# Predictions of a model fitted to DFT for possibly hypothetical materials (not first-principles results)

When NaS (space group Pnnm) (T = 300 K) is calculated with ML-r2SCAN, the lattice thermal conductivity κ_pure of isotopically pure material is 1.92 W/(m K).
We ran ML-r2SCAN on Ra3Na3Tl9Te8W12O45 (space group C2/m) (T = 300 K) and found that its lattice thermal conductivity κ_pure of isotopically pure material is 0.62 W/(m K).
When Cs4SrAl3In2GaTe12 (space group P-1) (temperature: 300) is calculated with ML-r2SCAN+rVV10, the r2SCAN-BTE orientationally averaged lattice thermal conductivity at 300 K in the isotopically pure limit is 0.292 W/(m K).
When BaIn2TeS6 (space group P1) (T = 300 K) is calculated with ML-r2SCAN, the lattice thermal conductivity κ_pure of isotopically pure material is 0.69 W/(m K).
We ran ML-r2SCAN on PbNb8O21 (space group P2/c) and found that its r2SCAN-BTE orientationally averaged lattice thermal conductivity at 300 K in the isotopically pure limit is 2.01 W/(m K).
When Ga2SbS4 (space group P4/nnc) (temperature: 300) is calculated with ML-r2SCAN, the r2SCAN-BTE orientationally averaged lattice thermal conductivity at 300 K in the isotopically pure limit is 3.8 W/(m K).
When ZrSiTe4 (space group Cmc21) (T = 300 K) is calculated with ML-r2SCAN+rVV10, the lattice thermal conductivity κ_pure of isotopically pure material is 4.4 W/(m K).
When Zn2SSe (space group P-1) (T = 300 K) is calculated with ML-r2SCAN+rVV10, the lattice thermal conductivity κ_pure of isotopically pure material is 11.8 W/(m K).